Estimates for ideal, clean interfaces

V3Sb (100) on top of NiSb (0001) / ML-estimated r²SCAN+rVV10 / separation work 3.9 J/m2
ThIr5 (0001) on top of Ti3InN (111) / ML-estimated r²SCAN+rVV10 / separation work 6.11 J/m2
I-42m V3S(110) on P42/mnm IrO2(100) / ML-estimated r²SCAN+rVV10 / separation work 4.01 J/m2
Na2Se (110) on top of BiNbO4 (110) / ML-estimated r²SCAN+rVV10 / separation work 0.99 J/m2
Ca3VN3 (010) on top of La2O2S (01-11) / ML-estimated r²SCAN+rVV10 / separation work 0.81 J/m2
body-centered cubic W (100) on top of KLaS2 (10-14) / ML-estimated r²SCAN+rVV10 (remark: this method failed a lab check: work of separation) / separation work 1.48 J/m2
Pm-3m MgAu(110) on P-3m1 Mg3Sb2(10-11) / ML-estimated r²SCAN+rVV10 (remark: this method failed a lab check: work of separation) / separation work 0.93 J/m2
Be (10-10) on top of HfS2 (0001) / ML-estimated r²SCAN+rVV10 (remark: this method failed a lab check: work of separation) / separation work 0.54 J/m2
Ag(001) on ZnF2(100) (rutile structure) / ML-estimated r²SCAN+rVV10 (remark: this method has passed no lab check, and failed one on pairs that react) / ideal work of separation (W_sep) 0.48 J/m2
Nb6C5 (11-1) on top of monoclinic BiVO4 (11-1) / ML-estimated r²SCAN+rVV10 (remark: this method failed a lab check: work of separation) / separation work 2.27 J/m2
LaMg (100) on top of CoSn2 (101) / ML-estimated r²SCAN+rVV10 / separation work 2.31 J/m2
MnPt (110) on top of HgF2 (110) / ML-estimated r²SCAN+rVV10 (remark: this method failed a lab check: work of separation) / separation work 2.51 J/m2
film of Rh (001) on Ta2O5 (110) / ML-estimated r²SCAN+rVV10 (remark: this method failed a lab check: a work of adhesion's change between two substrates) / ideal work of separation (W_sep) 1.52 J/m2
P63mc MgTe(10-10) on P63/m AcCl3(10-10) / ML-estimated r²SCAN+rVV10 / separation work 0.33 J/m2
R-3m HgIn(11-20) on P6/mmm ThIr5(10-10) / ML-estimated r²SCAN+rVV10 / separation work 2.51 J/m2
ScNi2 (111) on top of PdAs2 (111) / ML-estimated r²SCAN+rVV10 / separation work 3.73 J/m2
PaIr3 (100) on top of BaNbO3 (110) / ML-estimated r²SCAN+rVV10 / separation work 2.32 J/m2
LaRu2 (111) on top of MnPt (110) / ML-estimated r²SCAN+rVV10 / separation work 3 J/m2
FePt (001) on top of Mo3Ga (110) / ML-estimated r²SCAN+rVV10 / separation work 5.61 J/m2
TiSi (210) on top of Ni3Si (100) / ML-estimated r²SCAN+rVV10 / separation work 4.72 J/m2
RuO2 (101) on top of Pt (111) / ML-estimated r²SCAN+rVV10 / separation work 2.03 J/m2
Fm-3m Ir(111) on Pnma PtSi(011) / ML-estimated r²SCAN+rVV10 / separation work 3.66 J/m2
YB6 (110) on top of Pt3Si (10-1) / ML-estimated r²SCAN+rVV10 / separation work 3.26 J/m2
ScPt3 (110) on top of Cu2HgGeS4 (001) / ML-estimated r²SCAN+rVV10 (remark: this method failed a lab check: work of separation) / separation work 1.98 J/m2
V3Sn (100) on top of CaTe (100) / ML-estimated r²SCAN+rVV10 (remark: this method failed a lab check: work of separation) / separation work 0.89 J/m2
Bi (01-12) on top of Cs2P3 (001) / ML-estimated r²SCAN+rVV10 (remark: this method failed a lab check: work of separation) / separation work 0.25 J/m2
I-42d CuAlTe2(001) on F-43m CdS(100) / ML-estimated r²SCAN+rVV10 / separation work 1.68 J/m2
MgAu (110) on top of CuInS2 (110) / ML-estimated r²SCAN+rVV10 (remark: this method failed a lab check: work of separation) / separation work 1.1 J/m2
Fm-3m NiSi2(111) on Pm-3m NdB6(111) / ML-estimated r²SCAN+rVV10 / separation work 1.57 J/m2
SrGa4 (103) on top of CuAl (11-2) / ML-estimated r²SCAN+rVV10 / separation work 1.9 J/m2
NbB2 (10-11) on top of Te2SO7 (110) / ML-estimated r²SCAN+rVV10 (remark: this method failed a lab check: work of separation) / separation work 1.35 J/m2
SrS (100) on top of PtS2 (0001) / ML-estimated r²SCAN+rVV10 / separation work 0.43 J/m2